Estimates, from a fitted model

For each compound: ML-estimated index of refraction; ML-estimated Young's modulus [GPa]; ML-estimated band gap energy [eV]; ML-estimated rigidity modulus [GPa]; ML-estimated modulus of compression [GPa]
Eu2H6S3O12: 1.7 60 3.30 23 46.0
Eu2Au5F21 [P41212]: 1.6 32.0 3.07 12 27.1
ZnAlSiO4(OH) [No. 14]: 1.7 176 6.45 68 124
(PH4)2SiF6: 1.4 14.7 8.42 6.0 10.7
Dy2S2.94O0.06: 2.7 100 2.73 39 88
Cs2Mg2S3O12 [No. 198]: 1.5 61 7.49 25 40.3
MgPtF6: 1.6 66 3.69 29 31.5
Fe1.88Co0.12O3 [No. 12]: 2.7 199 2.07 73 201
SrSi2O5 [No. 15]: 1.7 163 6.98 65 128
Si3(YO3)4: 1.8 173 7.05 64 141
H8PdBr6N2: 2.0 17.2 1.95 6.7 13.4
Sr2ZrTi3V2O15: 2.1 107 2.75 41 83
LiIn2SbSe5: 3.2 40.9 1.63 16 33.3
NaBSiH2O5: 1.5 90 6.96 37 53
lanthanum gallium garnet (La3Ga5O12): 1.9 156 4.25 59 138
Rb3Er3Sb4Se12: 3.0 37.4 1.45 15 28.5